ML-r2SCAN+rVV10 with HSE06 band edges predicts that the ruthenium(0001)–tin dioxide (100) interface has an electron barrier of 0.06 eV.
ML-r2SCAN+rVV10 with HSE06 band edges gives the tantalum(110)–lithium gallate (100) interface an electron barrier of 0.93 eV.
ML-r2SCAN+rVV10 with HSE06 band edges gives the rhodium(111)–calcium molybdate (112) interface an electron barrier of 1.03 eV.
ML-r2SCAN+rVV10 with HSE06 band edges gives the lead(111)–zinc aluminate (001) interface an electron barrier of 2.32 eV.